A fitted model's guesses for materials that may not exist (not first-principles results)

a film of CdCN2(01-12) (R-3m) on BaSnO3(100) (Pm-3m) was studied in ML-r2SCAN+rVV10 with HSE06 band edges, where its barrier height for holes going from CdCN2 to BaSnO3 equals 1.25 eV.
a film of CaPtO3(001) (Cmcm) on RbYS2(11-20) (R-3m) was studied in ML-r2SCAN+rVV10 with HSE06 band edges, where its barrier height for holes going from CaPtO3 to RbYS2 equals -0.33 eV.
amorphous Ti43Si21C19Hf17 oxide was studied in ML-r2SCAN+rVV10 (remark: a learned potential made the glass), where its Young's modulus equals 86 GPa.
the Sr0.5Ba0.5TiO3/NaSbO3 heterojunction on a (001) SrTiO3 substrate was studied in an ML model of a dielectric-dependent hybrid + spin-orbit coupling (remark: this method failed a lab check), where its barrier height for electrons going from Ba0.5Sr0.5TiO3 to NaSbO3 equals -1.10 eV.